ML estimates (not calculations).

- BeLaO2Cl (space group P21/m): ML-r2SCAN static dielectric constant κ 13.5
- Fm-3m Pt(111) on Fm-3m NdSb(100): ML-r²SCAN+rVV10 (remark: this method failed a lab check) ideal work of separation (W_sep) 2.76 J/m2
- W2MoSe6 (space group P-6m2), Li at an interstitial site: ML-DD-RSH-CAM (remark: further charges may be stable) (1+/0) level relative to the valence band maximum 1.41 eV
- R-3m MgAl2Se4(0001) on F-43m InP(110): ML-r²SCAN+rVV10 (remark: this method failed a lab check) ideal work of separation (W_sep) 0.21 J/m2
- a-Al0.9P0.1O1.6 on a 4H-SiC substrate: ML-r²SCAN with hybrid band edges (remark: a learned potential made the glass; this method failed a lab check) conduction-band offset ΔEc (barrier for electrons) 1.34 eV
- Li2Ni2Mo3O12 (space group P-1): ML-r²SCAN+U predicted electronic band gap 3.44 eV
- monolayer SnSe2 in contact with MoSi2(110): ML-r²SCAN+rVV10 with HSE06 band edges (remark: this method failed a lab check) Schottky barrier height for electrons 0.10 eV
- Hf5Ru4Au (space group Fm-3m): ML-r2SCAN (remark: without LO-TO splitting) highest optical phonon frequency at Γ 213 cm-1
- monolayer arsenene in contact with Zr(0001): ML-r²SCAN+rVV10 with HSE06 band edges (remark: this method failed a lab check) Schottky barrier height for electrons 1.12 eV
- KCrP2O7 (space group C2/m), at 300 K: ML-r²SCAN+U monoisotopic lattice thermal conductivity 2.83 W/m-K
- Ca5Ni16H19 (space group P4/mmm): ML-r2SCAN formation energy per atom -0.27 eV atom⁻¹
- Na2BrNO6 (space group R3m): ML-r²SCANh static dielectric constant κ 5.08
- Ag2HgSnTe2S2 (space group P1), neutral Ag vacancy, μ_Ag at the Ag-rich limit: ML-r2SCAN formation enthalpy 0.56 eV
- Na2MgSn2Se6 (space group C2/m), neutral Se vacancy, Se-rich: ML-r²SCAN+rVV10 formation enthalpy 1.88 eV
- CaAl2ZrO6 (space group P-1): ML-r2SCAN shear elastic modulus 69 GPa
- PbRbBr2 (space group C2/m): ML-r²SCAN+rVV10 hole effective mass 0.71 m_e
- Ca2La2O5 (space group Cmcm): ML-HSE06 static dielectric constant κ 27.2
- amorphous Sn47Ca42Al11 oxide: ML-r²SCAN+rVV10 (remark: a learned potential made the glass) mass per unit volume 4.85 g/cm^3
- interface of In0.8125Al0.1875As with GaAs, coherently strained to (001)-oriented InP: ML-HSE06+SOC (remark: this method failed a lab check) conduction band offset (GaAs relative to In0.8125Al0.1875As) 0.12 eV
- a-Se44Ge38Sb18: ML-r2SCAN (remark: a learned potential made the glass) dielectric constant κ (static) 23.2
- MoPt2Si3 on N-terminated diamond(110): ML-r²SCAN with HSE06 band edges (remark: this method failed a lab check) Schottky barrier height for electrons 2.40 eV
- K3InSb2 (space group P-1): ML-r²SCAN+rVV10 Tr(κL)/3 of the isotopically pure material at 300 K (BTE, r2SCAN functional) 0.52 W/m-K
- amorphous SiO2–HfO2 dielectric stack incorporating a layer of Sn–Ca–O with cation fractions of 75% Sn and 25% Ca: ML-r2SCAN (remark: a learned potential made the glass; this method failed a lab check; the HfO2 is largely crystalline) threshold voltage shift -0.253 V
- Co(C2H8N2)(C2O4) (space group P-1): ML-r²SCAN+rVV10 bulk modulus B 26.0 GPa